formula, functional, remark, electron barrier [eV]
monolayer ZrS3 on ZrSiTe, ML-r2SCAN+rVV10 with HSE06 band edges, this method failed a lab check, 0.29